Estimates from a network trained on simulations for known or invented materials (not first-principles results):

When Hf₄B₃SbC (P4/nmm, #129) is calculated with ML-r²SCAN, the resistivity ρ at 300 K is 26.8 μΩ·cm.
We ran ML-r2SCAN with HSE06 band edges on a Cs antisite on the Se site in Cs₂Y₂Cr₄Se₅S₅ (P2₁/c, #14) (remark: further charges may be stable) and found that its (0/−1) level relative to the valence band maximum is 1.18 eV.
When Mn₆Ru₂CN(112) (P4̄m2, #115) is calculated with ML-r²SCAN, the E_surf is 1.89 J/m2.
We ran ML-r2SCAN+rVV10 on Mg(0001) on top of SrTiO₃(100) (remark: this method failed a lab check) and found that its work of separation is 1.39 J/m2.
We ran ML-r²SCAN on YPtCu(001) (Pnma, #62) and found that its vacuum work function is 3.62 eV.
We ran ML-r2SCAN, quasi-harmonic to first order on GaAl2Nb3O12 (C2) and found that its mean linear thermal expansion coefficient at room temperature from r2SCAN is 5.0 ppm/°C.
When FeZrO₃ (P1, #1) is calculated with ML-r2SCAN+U (remark: without LO-TO splitting), the maximum zone-center phonon frequency (no LO-TO splitting) is 667 cm^-1.
We ran ML-r²SCAN on Ba₂SnF₆·H₂O (Fddd, #70) and found that its electron effective mass m* is 1.66 m_0.
We ran ML-r2SCAN+rVV10 on amorphous Zn69In16Ge15 oxide (remark: a learned potential made the glass) and found that its mass density is 5.62 g/cm³.
When the interface of SrZrO₃ with SrₓCa₁₋ₓZrO₃ (x = 0.5) (substrate: LaScO₃(001)) is calculated with an ML model of a dielectric-dependent hybrid with spin–orbit coupling (remark: this method failed a lab check), the conduction band offset ΔEc (positive if lower in SrZrO₃) is 0.07 eV.
When a PtSn₂(110)/PrN(100) Schottky contact is calculated with ML-r2SCAN+rVV10 with HSE06 band edges (remark: this method failed a lab check; 4f levels left out), the ΦBn is -0.35 eV.
We ran ML-r2SCAN+rVV10 with HSE06 band edges on Fm-3m Mg2Sn(111) on Fm-3m RbBr(100) and found that its valence band offset ΔEv (positive if lower in RbBr) is 4.74 eV.
When SrNb₂O₆(010) with an AlAs(110) overlayer is calculated with ML-r2SCAN+rVV10 with HSE06 band edges, the valence band offset ΔEv (positive if lower in SrNb₂O₆) is 3.44 eV.
We ran ML-RPBE on the (21-31) surface of TiFeB (P-62m) and found that its Ead of N using RPBE is -1.99 eV.
When a-Al₀.₇₇Hf₀.₁₃Zr₀.₀₆Si₀.₀₄O₁.₆₁₅ is calculated with ML-r2SCAN+rVV10 (remark: a learned potential made the glass), the mass density is 4.37 g/cm³.
When amorphous Si86Al9Ta5 oxynitride with 93% N is calculated with ML-r2SCAN+rVV10 (remark: a learned potential made the glass), the Young modulus is 241 GPa.
When Pa₂Mo₂C₃(001) (C2/m, #12) is calculated with ML-r²SCAN, the vacuum work function is 3.66 eV.
When a-Al₁₈C₇₄H₈ (density 2.339 g/cm³) is calculated with ML-r2SCAN+rVV10 (remark: a learned potential made the glass), the Young modulus is 226 GPa.
We ran ML-HSE on C6H6MnO6S (Pnma) (remark: without LO-TO splitting) and found that its maximum zone-center phonon frequency (no LO-TO splitting) is 3428 cm^-1.
When β-copper pyroarsenate(201̄) (from the bulk band edges) is calculated with ML-HSE, the VBM depth below vacuum is 8.90 eV.
When Heusler Cu₂MnSn is calculated with ML-r²SCAN, the plasma frequency ωp is 6.41 eV.
When a-Ag₈Si₁₁Te₈₁ is calculated with ML-r2SCAN+rVV10 (remark: a learned potential made the glass), the Young modulus is 22.8 GPa.
When a Na vacancy defect in Na₃Al₂As₃ (P2₁/m, #11) is calculated with ML-r2SCAN+rVV10 with HSE06 band edges (remark: further charges may be stable), the (0/−1) level relative to the valence band maximum is 0.09 eV.
We ran ML-r²SCAN on Na₃Tl₃Zn₄Pd₂F₁₈ (P1̄, #2) and found that its mh is 8.1 m_0.